ML-DFT-r2SCAN predicts that AlBa2Ca6 [Ia-3] has a bulk modulus of 15.6 GPa. ML-r2SCAN+rVV10 gives amorphous Nb0.4W0.32Zr0.28Ox (remark: a learned potential made the glass) a Young's modulus of 58 GPa. ML-r2SCAN+rVV10 predicts that amorphous Cu54Hf32La14 oxide (remark: a learned potential made the glass) has a formation energy of -2.63 eV/atom. an ML model of the study of adsorption in HSE06+D4 (starting from r2SCAN's structures) predicts that the (100) CuLaPd surface [Cmcm] has an adsorption energy of H by HSE06+D4 of -0.69 eV.